Estimates for ideal, clean interfaces

surrogate r2SCAN+rVV10 run on hexagonal Be(0001) grown on cubic YPt2(111) finished: work of separation = 3.73 J/m²
surrogate r2SCAN+rVV10 run on Pm-3m HoHg(110) on I4/mmm BaO2(001) (remark: this method failed a lab check: work of separation) finished: work of separation = 3.52 J/m²
surrogate r2SCAN+rVV10 run on rhombohedral Al2O3(01-12) grown on cubic RuSi(110) finished: work of separation = 1.15 J/m²
surrogate r2SCAN+rVV10 run on P-31c Ti3O(0001) on Fm-3m ThO2(111) (remark: this method failed a lab check: work of separation) finished: work of separation = 2.08 J/m²